Machine-learning estimates, not calculations

Formula & Method & Remark & Interfacial work of separation [J/m²] \\
\hline
P21/m HfSe3(001) on Fm-3m RbI(110) & ML-r2SCAN+rVV10 & - & 0.25 \\
Pd(001) on Ta2B(101) (CuAl2 structure) & ML-r2SCAN+rVV10 & this method has passed no lab check, and failed one on pairs that react & 4.95 \\
P6/mmm YCu5(0001) on R-3c InF3(01-12) & ML-r2SCAN+rVV10 & this method failed a lab check: work of separation & 1.91 \\
Pn$\bar{3}$m Ag$_2$O (100) with a Cmcm SnSe (010) overlayer & ML-r2SCAN+rVV10 & - & 1.37 \\
I4/mmm TiH2(101) on 6H SiC(0001)A & ML-r2SCAN+rVV10 & this method failed a lab check: work of separation & 3.15 \\
Pca2$_1$ HfO$_2$ (210) with a P3$_1$21 GeO$_2$ (10$\bar{1}$0) overlayer & ML-r2SCAN+rVV10 & - & 3.04 \\
Pm$\bar{3}$m RbCaF$_3$ (110) with a Fm$\bar{3}$m PbSe (100) overlayer & ML-r2SCAN+rVV10 & - & 0.46 \\
P6$_3$/mmc Ta$_2$GaC (0001) with an I4/mmm TaNi$_2$ (112) overlayer & ML-r2SCAN+rVV10 & - & 5.15 \\
F$\bar{4}$3m NbFeSb (100) with a P6$_3$/mmc LaSeF (10$\bar{1}$0) overlayer & ML-r2SCAN+rVV10 & - & 1.16 \\
cubic Rb2PtCl6(100) covered by CrB-type TaB(010) & ML-r2SCAN+rVV10 & this method failed a lab check: work of separation & 0.78 \\
P63/mcm Hf5Ge3(10-10) on Im-3m K(100) & ML-r2SCAN+rVV10 & - & 0.92 \\
I4/mmm WSi2(110) on P63/mmc K3As(10-10) & ML-r2SCAN+rVV10 & this method failed a lab check: work of separation & 0.97 \\
I$\bar{4}$2d CuInTe$_2$ (110) with a R$\bar{3}$m RbSmS$_2$ (10$\bar{1}$4) overlayer & ML-r2SCAN+rVV10 & - & 0.48 \\
Pnma Ru$_2$Si (001) with a P6$_3$/mmc Ru (10$\bar{1}$0) overlayer & ML-r2SCAN+rVV10 & - & 4.87 \\
Pa$\bar{3}$ MgTe$_2$ (100) with an I4/mmm OsAl$_2$ (001) overlayer & ML-r2SCAN+rVV10 & - & 1.34 \\
Fm-3m ThN(100) on Pm-3n V3Sn(110) & ML-r2SCAN+rVV10 & - & 3.02 \\